Approximate values: calculated results with some random noise added.

For the change in the band discontinuities ΔEv and ΔEc (In0.5Al0.5P minus In0.5Ga0.5P) of B replacing Al, Ga or In at the interface of In0.5Al0.5P grown on (001) In0.5Ga0.5P (0.78×10¹⁴ per cm²), approximate DFT-r2SCAN yields -0.01 eV.
For the change in the band discontinuities ΔEv and ΔEc (In0.5Ga0.5P minus GaAs) of Sc in place of Ga or In at the interface of In0.5Ga0.5P on GaAs(001) (1.56×10¹⁴ per cm²), approximate DFT-r2SCAN yields about 0.01 eV.
Within approximate DFT-HSE06, the change in the band discontinuities ΔEv and ΔEc (In0.5Ga0.5P minus GaAs) for Sb_As or Sb_P at the In0.5Ga0.5P/GaAs(001) interface (1.56×10¹⁴ per cm²) comes to 0.0 eV.
Q: What is the approximate DFT-r2SCAN change in the band discontinuities ΔEv and ΔEc (In0.5Al0.5As minus In0.5Ga0.5As) for nitrogen occupying the arsenic site at the boundary between the In0.5Al0.5As layer and the underlying In0.5Ga0.5As(001) (0.72×10¹⁴ per cm²)? A: about 0.02 eV.
The short answer is that the approximate DFT-HSE06 change in the band offsets of Si0.75Ge0.25 relative to Si for C replacing Ge or Si at the interface between Si0.75Ge0.25 and the Si(001) substrate (1.69×10¹⁴ per cm²) (remark: the alloy is an ordered stand-in) is about -0.01 eV.
With the approximate DFT-r2SCAN functional, the change in the band discontinuities ΔEv and ΔEc (AlAs minus GaAs) for H as an interstitial at the interface of AlAs on GaAs(001) (1.56×10¹⁴ per cm²) (remark: a nearly equal site gives another shift) works out to -0.1 eV.
The approximate DFT-HSE06 change in the band discontinuities ΔEv and ΔEc (Al0.5Ga0.5As minus GaAs) for Sc_Al or Sc_Ga at the Al0.5Ga0.5As/GaAs(001) interface (1.56×10¹⁴ per cm²) is 0.0 eV.
Entry for N_As or N_P at the In0.5Ga0.5As/InP(001) interface (1.43×10¹⁴ per cm²): approximate DFT-r2SCAN change in the band discontinuities ΔEv and ΔEc (In0.5Ga0.5As minus InP) = about 0.00 eV.
Using approximate DFT-HSE06, we find that the change in the band discontinuities ΔEv and ΔEc (Al0.25Ga0.75As minus GaAs) for bismuth occupying the arsenic site at the boundary between the Al0.25Ga0.75As layer and the underlying GaAs(001) (1.56×10¹⁴ per cm²) is 0.0 eV.
The change in the band discontinuities ΔEv and ΔEc (Al0.5Ga0.5As minus GaAs) for phosphorus occupying the arsenic site at the boundary between the Al0.5Ga0.5As layer and the underlying GaAs(001) (1.56×10¹⁴ per cm²), according to approximate DFT-HSE06, is -0.01 eV.
With exchange and correlation described by approximate DFT-r2SCAN, the change in the band discontinuities ΔEv and ΔEc (In0.5Al0.5P minus In0.5Ga0.5P) for arsenic occupying the phosphorus site at the boundary between the In0.5Al0.5P layer and the underlying In0.5Ga0.5P(001) (1.55×10¹⁴ per cm²) is about 0.00 eV.
For Al_Ga or Al_In at the In0.5Ga0.5As/InP(001) interface (1.43×10¹⁴ per cm²), the approximate DFT-HSE06 change in the band discontinuities ΔEv and ΔEc (In0.5Ga0.5As minus InP) is 0.0 eV.
Turning to substitutional C on Ge or Si sites at the Si0.5Ge0.5/Ge(001) interface (1.55×10¹⁴ per cm²) (remark: the alloy is an ordered stand-in), the approximate DFT-r2SCAN change in the band offsets of Si0.5Ge0.5 relative to Ge amounts to 0.00 eV.
In this work, the change in the band discontinuities ΔEv and ΔEc (Al0.25Ga0.75As minus GaAs) for bismuth occupying the arsenic site at the boundary between the Al0.25Ga0.75As layer and the underlying GaAs(001) (1.56×10¹⁴ per cm²) at the approximate DFT-HSE06 level is about -0.02 eV.
